{"formula": "Ni3S2(10-11)/WO3(001) interface", "xc": "ML-r²SCAN+rVV10", "remark": "this method failed a lab check", "work of separation [J/m²]": 0.60}
{"formula": "Na2Te(111)/trigonal Pr2O3(0001) heterostructure", "xc": "ML-r²SCAN+rVV10 with HSE06 band edges", "remark": "4f levels left out", "valence offset (film less substrate) [eV]": 1.62}
{"formula": "N3Si3W4Y2", "sg": "C2/c, no. 15", "xc": "ML-r2SCAN meta-GGA", "plasma frequency [eV]": 2.25}
{"formula": "amorphous Ga0.05Ge0.1Sb0.24Te0.61", "xc": "ML-r²SCAN with HSE06's shift", "remark": "a learned potential made the glass; this method failed a lab check", "predicted Tauc gap [eV]": 0.65}